Estimates only: a machine-learned model predicted what each named method would give, and no value below is a calculation or measurement. Some random noise has been added.

The predicted pair binding energy (energy released on pairing) for neutral defects for a pair made of a Fe-for-Ti substitution and a Ga-for-Ti substitution in anatase (titanium dioxide), using ML-HSE06, is about 0.4 eV.
Note that the ML-HSE06 complex binding energy (energy cost of separating the pair) for neutral defects for a complex of a phosphorus dopant on a hafnium site and a scandium dopant on a hafnium site (P(Hf)–Sc(Hf)) in monoclinic HfO2 (P2_1/c) is 5.7 eV.
Here the complex binding energy (energy released on pairing) for neutral defects for a nitrogen–zinc defect pair (N_{i}–Zn_{i}) in zinc-blende gallium antimonide is given by ML-HSE06 as 2.2 eV.
The ML-HSE06 prediction for the Eb for neutral defects (isolated defects minus complex) of a nearest-neighbor Ag_W–C_S pair in 2H-WS₂ (#194) is about 0.9 eV.
ML-HSE06 predicts the E_bind (neutral defects, positive means attraction) for the tellurium–phosphorus complex (TeO–PO) in wurtzite ZnO to be about 0.6 eV.
Question: For a defect pair of Sb at the O position and Ag at an interstitial site (Sb_{O}–Ag_{i}) in zircon-type ZrSiO4, what is the binding energy (positive if they attract) (between neutral defects) in ML-HSE06? Answer: 3.4 eV.
At the ML-HSE06 level, the neutral complex binding energy for the hafnium adatom and bromine at a site normally held by S on neighbouring sites in single-layer MoS2 is 3.0 eV.
For reference, the ML-HSE06 pair binding energy for neutral pair from neutral constituents (energy cost of separating the pair) for a vacancy of Ce next to a vacancy of O in ceria (CeO2) (Fm-3m) is 3.6 eV.
Density functional theory with ML-HSE06 puts the binding energy (positive if they attract) (between neutral defects) for a hydrogen atom occupying a fluorine lattice site next to a vacancy on the fluorine sublattice in fluorite calcium difluoride at 2.6 eV.
Our ML-HSE06 estimate of the binding energy (neutral pair from neutral constituents, positive means attraction) for As on Zn's site next to Cr on In's site in InGaZnO4 (P2/m, an ordered alloy) is about 0.45 eV.
Our ML-HSE06 estimate of the pair binding energy (energy cost of separating the pair) for neutral pair from neutral constituents for the (Pt_Ca + Mnᵢ) complex in fluorite CaF₂ is 2.91 eV.
Within the ML-HSE06 approximation, the binding energy of the complex (neutral defects, > 0 is attractive) for vanadium on the gallium site neighboring an antimony vacancy in zinc-blende gallium antimonide (F-43m) takes the value 1.1 eV.
[ML-HSE06] The E_bind (energy cost of separating the pair) for neutral defects for a V_{As}-Se_{As} pair in zinc blende AlAs (F4̄3m, No. 216) is 0.9 eV.
